Estimated by a model fitted to DFT

compound & space group & case & method & remark & result \\
\hline
ceria (CeO2) & Fm-3m & K on Ce's site next to K on Ce's site & ML-predicted HSE06 & - & binding energy E$_{b}$ (isolated defects minus complex) for (K$_\text{Ce}$–K$_\text{Ce}$)′′ formed from K$_\text{Ce}$′ + K$_\text{Ce}$′ 1.01 eV \\
4H-carborundum & - & tin–germanium complex (SnC–GeSi) & surrogate HSE06 & - & binding energy E$_{b}$ (isolated defects minus complex) for (Ge$_\text{Si}$–Sn$_\text{C}$)$^{×}$ formed from Ge$_\text{Si}^{×}$ + Sn$_\text{C}^{×}$ -0.18 eV \\
zinc-blende ZnSe & F-43m & vacancy of Zn next to interstitial Mn & ML-predicted HSE06 & shallow levels aren't counted & acceptor level (0/-) above E$_{v}$ 1.59 eV \\
zinc-blende Si$_{0.5}$Ge$_{0.5}$ & - & vacancy–tin complex (VGe–SnGe), an ordered alloy & surrogate HSE06 & - & binding energy E$_{b}$ (isolated defects minus complex) for p-type limit, E$_{F}$ = E$_{v}$ 0.46 eV \\
alpha-quartz germanium(IV) oxide & - & iron–calcium complex (Fe$_\text{i}$–Ca$_\text{Ge}$) & surrogate HSE06 & shallow levels aren't counted & double donor level (2+/+) above E$_{v}$ 0.96 eV \\
m-zirconium(IV) oxide & - & manganese–nitrogen complex (Mn$_\text{i}$–N$_\text{O}$) & ML-predicted HSE06 & - & binding energy E$_{b}$ (isolated defects minus complex) for (N$_\text{O}$–Mn$_\text{i}$)$^{•••}$ formed from N$_\text{O}^{•}$ + Mn$_\text{i}^{••}$ 1.51 eV \\
rutile TiO2 & P42/mnm & Y on Ti's site next to interstitial Ni & ML-estimated HSE06 & - & binding energy E$_{b}$ (isolated defects minus complex) for (Y$_\text{Ti}$–Ni$_\text{i}$)$^{••}$ formed from Y$_\text{Ti}^{×}$ + Ni$_\text{i}^{••}$ 0.16 eV \\
Si2N2O & Cmc21 & B on Si's site next to Zr on Si's site & ML-HSE06 & - & binding energy E$_{b}$ (isolated defects minus complex) for (B$_\text{Si}$–Zr$_\text{Si}$)$^{•}$ formed from B$_\text{Si}^{•}$ + Zr$_\text{Si}^{×}$ 0.62 eV \\
diamond cubic Si & Fd-3m & As on Si's site next to interstitial Mn & ML-predicted HSE06 & - & binding energy E$_{b}$ (isolated defects minus complex) for (As$_\text{Si}$–Mn$_\text{i}$)$^{•}$ formed from As$_\text{Si}^{•}$ + Mn$_\text{i}^{×}$ 0.08 eV \\
GaN (gallium mononitride) & - & nitrogen–manganese complex (NGa–MnGa) & ML-estimated HSE06 & - & binding energy E$_{b}$ (isolated defects minus complex) for (Mn$_\text{Ga}$–N$_\text{Ga}$)′′ formed from Mn$_\text{Ga}$′ + N$_\text{Ga}$′ 0.32 eV \\
InGaZnO4 & P2/m & P on O's site next to Sn on Ga's site, an ordered alloy & ML-predicted HSE06 & shallow levels aren't counted & double donor level (2+/+) above E$_{v}$ 1.47 eV \\
low quartz (silicon(IV) oxide) & - & nitrogen–bromine complex (N$_\text{i}$–Br$_\text{O}$) & ML-predicted HSE06 & shallow levels aren't counted & transition level (0/2-) above E$_{v}$ 7 eV \\
ZnTe (zinc telluride) & - & vacancy-mediated tungsten diffusion on the zinc sublattice, 3- charge state & surrogate r2SCAN & - & migration barrier 1.57 eV \\
ferroelectric orthorhombic hafnium(IV) oxide & - & lutetium–aluminum complex (LuHf–AlHf) & ML-predicted HSE06 & shallow levels aren't counted & transition level (0/2-) below E$_{c}$ 4.64 eV \\
θ-aluminum(III) oxide & - & vacancy-mediated rhenium diffusion on the aluminum sublattice, 1+ charge state & estimated r2SCAN & - & migration barrier 3.42 eV \\
h-BN & P63/mmc & Ge on B's site next to interstitial Ni & ML-predicted HSE06 & shallow levels aren't counted & acceptor level (0/-) above E$_{v}$ 3.73 eV \\
BAs & F-43m & Hf migration by the vacancy mechanism, zinc-blende, on B's site, paired with a vacancy of B, charge 0 & surrogate r2SCAN & - & migration barrier 3.87 eV \\
molybdenite (moly disulfide) & No. 194 & nickel–rhenium complex (Ni$_\text{i}$–Re$_\text{Mo}$) & estimated HSE06 & - & binding energy E$_{b}$ (isolated defects minus complex) for p-type limit, E$_{F}$ = E$_{v}$ -0.55 eV \\
rhombohedral lanthanum aluminium oxide & - & interstitial zirconium diffusion, 4+ charge state & surrogate r2SCAN & - & migration barrier 2.86 eV \\
GaAs (gallium monoarsenide) & - & phosphorus–silver complex (PAs–AgGa) & ML-HSE06 & - & binding energy E$_{b}$ (isolated defects minus complex) for (Ag$_\text{Ga}$–P$_\text{As}$)′ formed from Ag$_\text{Ga}$′ + P$_\text{As}^{×}$ 0.24 eV \\
β-trisilicon tetranitride & - & yttrium–tellurium complex (YSi–TeN) & ML-HSE06 & - & binding energy E$_{b}$ (isolated defects minus complex) for E$_{F}$ = E$_{v}$ + E$_{g}$/2 1.07 eV \\
rutile SnO2 & P42/mnm & Lu on Sn's site next to N on O's site & estimated HSE06 & - & binding energy E$_{b}$ (isolated defects minus complex) for neutral pair from neutral constituents 0.45 eV \\
β-gallium sesquioxide & - & manganese–lithium complex (Mn$_\text{i}$–Li$_\text{Ga}$) & surrogate HSE06 & - & binding energy E$_{b}$ (isolated defects minus complex) for (Li$_\text{Ga}$–Mn$_\text{i}$)$^{••}$ formed from Li$_\text{Ga}^{×}$ + Mn$_\text{i}^{••}$ 2.95 eV \\
bixbyite diindium trioxide & - & silicon–molybdenum complex (SiIn–MoIn) & surrogate HSE06 & - & binding energy E$_{b}$ (isolated defects minus complex) for E$_{F}$ = E$_{v}$ + E$_{g}$/2 -0.2 eV \\